Machine-learning estimates, not calculations

Q: What does estimated hybrid DFT (HSE06) give for Si-site Sn adjacent to Si-site Ca in alpha-quartz SiO₂ (remark: shallow levels aren't counted)?
A: The ε(-/2-) − Ev is 3.35 eV.

Task: estimate the estimated hybrid DFT (HSE06) result for Re on Zr's site next to interstitial Li in monoclinic ZrO2 [P21/c] (remark: shallow levels aren't counted).
Answer: ε(2+/+) − Ev 3.5 eV

Q: What does ML-hybrid DFT (HSE06) give for K on Ga's site next to Na on Ga's site in wurtzite GaN [P63mc]?
A: The pair binding energy for K(Ga) (q = -1) + Na(Ga) (q = -2) ⇌ (K(Ga)–Na(Ga)) (q = -3) (energy released on pairing) is -0.17 eV.

Q: What does estimated hybrid DFT (HSE06) give for Sb on a lattice site adjacent to Mo on a lattice site in diamond cubic Si?
A: The pair binding energy for Fermi energy at mid-gap (energy released on pairing) is 0.03 eV.

Task: estimate the ML-hybrid DFT (HSE06) result for As-site N adjacent to Al-site Ag in B3 AlAs.
Answer: pair binding energy for Ag(Al) (q = 0) + N(As) (q = 0) ⇌ (Ag(Al)–N(As)) (q = 0) (energy released on pairing) 0.58 eV

Q: What does ML-estimated hybrid DFT (HSE06) give for O-site Ga adjacent to In-site Ca in bixbyite In₂O₃ [Ia3̄] (remark: shallow levels aren't counted)?
A: The ε(4+/2+) − Ev is 1.81 eV.

Task: estimate the estimated hybrid DFT (HSE06) result for S on a lattice site adjacent to P on a lattice site in diamond-cubic Ge [Fd3̄m].
Answer: pair binding energy for P(Ge) (q = +1) + S(Ge) (q = 0) ⇌ (P(Ge)–S(Ge)) (q = +1) (energy released on pairing) 0.92 eV

Q: What does surrogate hybrid DFT (HSE06) give for Ga-site Si adjacent to Ga-site Mo in ZB GaAs?
A: The pair binding energy for Mo(Ga) (q = -1) + Si(Ga) (q = +1) ⇌ (Mo(Ga)–Si(Ga)) (q = 0) (energy released on pairing) is 0.35 eV.

Task: estimate the ML-estimated hybrid DFT (HSE06) result for Sb migration by the interstitial mechanism in ZnSe [F-43m] (zinc-blende, charge +3).
Answer: migration barrier 1.16 eV

Task: estimate the ML-predicted hybrid DFT (HSE06) result for a K interstitial adjacent to a vacant S site in 2H-MoS₂ [P6₃/mmc].
Answer: pair binding energy for Va(S) (q = -2) + Kᵢ (q = +1) ⇌ (Va(S)–Kᵢ) (q = -1) (energy released on pairing) 1.25 eV

Q: What does ML-hybrid DFT (HSE06) give for C-site W adjacent to C-site N in beta-SiC?
A: The pair binding energy for N(C) (q = +1) + W(C) (q = +1) + e⁻ ⇌ (N(C)–W(C)) (q = +1) (energy released on pairing) is 0.18 eV.

Q: What does surrogate hybrid DFT (HSE06) give for In-site Re adjacent to P-site Cl in zinc blende InP [F4̄3m] (remark: shallow levels aren't counted)?
A: The ε(+/0) − Ev is 1.1 eV.

Task: estimate the estimated hybrid DFT (HSE06) result for a C interstitial adjacent to Ga-site Na in zinc blende GaP [F4̄3m].
Answer: pair binding energy for Na(Ga) (q = -2) + Cᵢ (q = +1) ⇌ (Na(Ga)–Cᵢ) (q = -1) (energy released on pairing) 1.52 eV

Q: What does ML-predicted DFT (r2SCAN) give for Te migration by the interstitial mechanism in Si3N4 [P63/m] (β-phase, charge 0)?
A: The migration barrier is 0.16 eV.

Q: What does estimated hybrid DFT (HSE06) give for a Mn interstitial adjacent to a Fe interstitial in monoclinic HfO₂ (remark: shallow levels aren't counted)?
A: The ε(+/0) − Ev is 3.71 eV.

Q: What does ML-DFT (r2SCAN) give for interstitial Cu diffusion in ordered Hf₀.₅Zr₀.₅O₂ [Pc] (ordered ferroelectric, q = +2)?
A: The migration barrier is 1.98 eV.

Q: What does surrogate hybrid DFT (HSE06) give for interstitial Sb diffusion in Ga₂O₃ [C2/m] (β-phase, q = +1)?
A: The migration barrier is 0.5 eV.

Task: estimate the estimated hybrid DFT (HSE06) result for Al-site Fe adjacent to O-site F in alpha-Al₂O₃ [R3̄c].
Answer: pair binding energy for F(O) (q = +1) + Fe(Al) (q = -2) ⇌ (F(O)–Fe(Al)) (q = -1) (energy released on pairing) 1.58 eV

Q: What does ML-predicted hybrid DFT (HSE06) give for a vanadium interstitial adjacent to Zn-site C in zinc blende ZnS [F4̄3m] (remark: shallow levels aren't counted)?
A: The ε(2+/+) − Ev is 1.13 eV.

Task: estimate the ML-predicted hybrid DFT (HSE06) result for Be on Ti's site next to Hf on Ti's site in rutile TiO2 [P42/mnm] (remark: shallow levels aren't counted).
Answer: ε(0/2-) − Ev 0.69 eV

Task: estimate the estimated hybrid DFT (HSE06) result for Si-site P adjacent to O-site F in hafnon (HfSiO₄) (remark: shallow levels aren't counted).
Answer: ε(2-/4-) − Ev 6.45 eV

Q: What does estimated hybrid DFT (HSE06) give for a Cl interstitial adjacent to a N-on-B antisite defect in hexagonal BN?
A: The pair binding energy for neutral defects (energy released on pairing) is 3 eV.

Task: estimate the ML-estimated hybrid DFT (HSE06) result for a Fe interstitial adjacent to a Cu interstitial in antiferrodistortive SrTiO₃.
Answer: pair binding energy for Cuᵢ (q = +2) + Feᵢ (q = +2) ⇌ (Cuᵢ–Feᵢ) (q = +4) (energy released on pairing) 0.06 eV

Q: What does ML-hybrid DFT (HSE06) give for Si-site B adjacent to Si-site Au in zinc blende Si₀.₅Ge₀.₅ (ordered alloy structure) (remark: shallow levels aren't counted)?
A: The ε(0/-) − Ev is 0.19 eV.